Formula & Method & Electron injection barrier [eV] \\
\hline
Pd(111) on KBr(110) (rock salt structure) & ML-r²SCAN+rVV10 with HSE06 band edges & 2.5 \\
Ni (111) on top of MgTiO$_{3}$ (0001) (ilmenite structure) & ML-r²SCAN+rVV10 with HSE06 band edges & 2.1 \\
Al3Sc(111) on HfO2(111) (baddeleyite structure) & ML-r²SCAN+rVV10 with HSE06 band edges & 1.4 \\
W (110) on top of BaO (110) (rock salt structure) & ML-r²SCAN+rVV10 with HSE06 band edges & 0.0 \\
Pb (001) on top of C (001) (diamond structure) & ML-r²SCAN+rVV10 with HSE06 band edges & 4.4 \\
Zr (0001) on top of WO$_{3}$ (001) (monoclinic tungsten trioxide structure) & ML-r²SCAN+rVV10 with HSE06 band edges & 0.1 \\
Na (110) on top of Li$_{3}$PO$_{4}$ (010) (lithiophosphate structure) & ML-r²SCAN+rVV10 with HSE06 band edges & 2.7 \\
Cu (001) on top of NaF (110) (rock salt structure) & ML-r²SCAN+rVV10 with HSE06 band edges & 3.4 \\
Nb (110) on top of HfGeO$_{4}$ (001) (scheelite structure) & ML-r²SCAN+rVV10 with HSE06 band edges & 1.8 \\
Rh (001) on top of SiC (11$\bar{2}$0) (4H structure) & ML-r²SCAN+rVV10 with HSE06 band edges & 1.8 \\
Ru(0001) on Bi2O3(010) (bismite structure) & ML-r²SCAN+rVV10 with HSE06 band edges & 1.2 \\
Cu(111) on YOF(0001) (rhombohedral oxyfluoride structure) & ML-r²SCAN+rVV10 with HSE06 band edges & 3.3 \\
Mg(0001) on LiTaO3(10−10) (lithium niobate structure) & ML-r²SCAN+rVV10 with HSE06 band edges & 0.5 \\
K (110) on top of ZnWO$_{4}$ (010) (wolframite structure) & ML-r²SCAN+rVV10 with HSE06 band edges & 0.2 \\
Pt$_{3}$Sn (111) on top of B$_{2}$O$_{3}$ (01$\bar{1}$1) (trigonal boria structure) & ML-r²SCAN+rVV10 with HSE06 band edges & 3.8 \\
K (110) on top of SrO-ended SrTiO$_{3}$ (001) (cubic perovskite structure) & ML-r²SCAN+rVV10 with HSE06 band edges & 0.3 \\
CoAl (110) on top of Ta$_{3}$N$_{5}$ (110) (pseudobrookite structure) & ML-r²SCAN+rVV10 with HSE06 band edges & 0.4 \\
Pd (001) on top of NaCl (110) (rock salt structure) & ML-r²SCAN+rVV10 with HSE06 band edges & 2.9 \\
Pb(111) on YTaO4(010) (M′-fergusonite structure) & ML-r²SCAN+rVV10 with HSE06 band edges & 1.0 \\
Re (0001) on top of Sr-ended SrZrO$_{3}$ (010) (orthorhombic perovskite structure) & ML-r²SCAN+rVV10 with HSE06 band edges & 1.7 \\
Na (110) on top of ZnO (10$\bar{1}$0) (wurtzite structure) & ML-r²SCAN+rVV10 with HSE06 band edges & -0.4 \\
Cu(001) on LiNbO3(11−20) (lithium niobate structure) & ML-r²SCAN+rVV10 with HSE06 band edges & 0.8 \\
Mo (110) on top of CaWO$_{4}$ (112) (scheelite structure) & ML-r²SCAN+rVV10 with HSE06 band edges & 1.1 \\
AgMg (110) on top of Sr-ended SrHfO$_{3}$ (010) (orthorhombic perovskite structure) & ML-r²SCAN+rVV10 with HSE06 band edges & 2.2 \\
RuAl (110) on top of ZnF$_{2}$ (110) (rutile structure) & ML-r²SCAN+rVV10 with HSE06 band edges & 1.5 \\
Cu(001) on MgO(001) (rock salt structure) & ML-r²SCAN+rVV10 with HSE06 band edges & 3.5 \\
CuPd (110) on top of Zr-ended CaZrO$_{3}$ (010) (orthorhombic perovskite structure) & ML-r²SCAN+rVV10 with HSE06 band edges & 2.7 \\
Ni (001) on top of BaWO$_{4}$ (001) (scheelite structure) & ML-r²SCAN+rVV10 with HSE06 band edges & 2.0 \\
RuAl (110) on top of LiF (110) (rock salt structure) & ML-r²SCAN+rVV10 with HSE06 band edges & 5.7 \\
Cu(111) on LaScO3(001) (orthorhombic perovskite structure) & ML-r²SCAN+rVV10 with HSE06 band edges & 2.5 \\
Ni (001) on top of PbWO$_{4}$ (001) (scheelite structure) & ML-r²SCAN+rVV10 with HSE06 band edges & 1.6 \\
CuZn (110) on top of MgF$_{2}$ (101) (rutile structure) & ML-r²SCAN+rVV10 with HSE06 band edges & 3.3 \\